At the ML-DFT (r2SCAN) level, Y9Mg3Al6Zn10Fe24 in R3m shows an interband imaginary permittivity ε″ at 3 eV of 12.2.
According to ML-DFT (r2SCAN), Ba4Y3ScGe8Pt8 in P-6m2 has an interband imaginary permittivity ε″ at 3 eV of 9.4.
According to ML-DFT (r2SCAN), HfGeSi in Cmcm has an interband imaginary permittivity ε″ at 3 eV of 22.1.
At the ML-DFT (r2SCAN) level, Rh7Si2Sb in I4/mmm shows an interband imaginary permittivity ε″ at 3 eV of 14.3.
At the ML-DFT (r2SCAN) level, SrMgPt2Al2 in P-3m1 shows an interband imaginary permittivity ε″ at 3 eV of 6.99.
At the ML-DFT (r2SCAN) level, Cu2Sc2Ge in C2/c shows an interband imaginary permittivity ε″ at 3 eV of 11.6.
At the ML-DFT (r2SCAN) level, Ti4CZn2N in P-3m1 shows an interband imaginary permittivity ε″ at 3 eV of 12.9.
According to ML-DFT (r2SCAN), ScZn5 in Cmmm has an interband imaginary permittivity ε″ at 3 eV of 15.1.
At the ML-DFT (r2SCAN) level, TaRh3Ga2 in P-3m1 shows an interband imaginary permittivity ε″ at 3 eV of 18.8.
At the ML-DFT (r2SCAN) level, SrAu11Ge in C2/m shows an interband imaginary permittivity ε″ at 3 eV of 8.4.
At the ML-DFT (r2SCAN) level, Hf4MnPd in P4/mmm shows an interband imaginary permittivity ε″ at 3 eV of 13.6.
At the ML-DFT (r2SCAN) level, Ba4AlZnCu2Sn2 in Ibam shows an interband imaginary permittivity ε″ at 3 eV of 9.8.
At the ML-DFT (r2SCAN) level, Ca3Mg4Ga4 in Immm shows an interband imaginary permittivity ε″ at 3 eV of 10.4.
According to ML-r2SCAN+rVV10, Zn4SbAs3Au4 in Pmmm has an interband imaginary permittivity ε″ at 3 eV of 16.1.
According to ML-DFT (r2SCAN), Ba2Ca21Pd15C in I-4 has an interband imaginary permittivity ε″ at 3 eV of 6.92.
At the ML-DFT (r2SCAN) level, Mg2Au3Al in P21 shows an interband imaginary permittivity ε″ at 3 eV of 7.24.